Estimates for ideal, clean interfaces

At the ML-estimated r2SCAN+rVV10 level, RbO(001) with a rhombohedral GeTe(11-20) overlayer shows a work of separation W$_{sep}$ of 0.33 J m-2.
At the ML-estimated r2SCAN+rVV10 level, TaN(10-10) [P-6m2] with a Fe$_3$Al$_2$Si$_4$(001) overlayer shows a work of separation W$_{sep}$ of 2.56 J m-2.
At the ML-estimated r2SCAN+rVV10 level, I4/mmm Hf3Te2(001) on P63/mmc Co(0001) shows a work of separation W$_{sep}$ of 0.97 J m-2.
At the ML-estimated r2SCAN+rVV10 level, Rb$_2$O(111) with a Zr(0001) overlayer (remark: this method failed a lab check: work of separation) shows a work of separation W$_{sep}$ of 0.54 J m-2.
According to ML-estimated r2SCAN+rVV10, NiSb(10-11) with a CoPt(100) overlayer has a work of separation W$_{sep}$ of 3.66 J m-2.
At the ML-estimated r2SCAN+rVV10 level, FeNi$_3$(111) with a ScAl$_3$(111) overlayer shows a work of separation W$_{sep}$ of 3.8 J m-2.
At the ML-estimated r2SCAN+rVV10 level, TiRe(111) with a LaRh$_2$(100) overlayer shows a work of separation W$_{sep}$ of 4.16 J m-2.
According to ML-estimated r2SCAN+rVV10, Cu2ZnGeS4(001) deposited on KF(100) has a work of separation W$_{sep}$ of 0.42 J m-2.
According to ML-estimated r2SCAN+rVV10, NbB(001) with an YRh$_2$(111) overlayer has a work of separation W$_{sep}$ of 4.01 J m-2.
According to ML-estimated r2SCAN+rVV10, trigonal La$_2$O$_3$(01-11) with a Mo(100) overlayer (remark: this method failed a lab check: work of separation) has a work of separation W$_{sep}$ of 1.71 J m-2.
At the ML-estimated r2SCAN+rVV10 level, ZnSe(110) with a TiSb$_2$(101) overlayer (remark: this method failed a lab check: work of separation) shows a work of separation W$_{sep}$ of 0.7 J m-2.
At the ML-estimated r2SCAN+rVV10 level, cubic C(100) with a Pb(111) overlayer (remark: this method failed a lab check: work of separation) shows a work of separation W$_{sep}$ of 2.52 J m-2.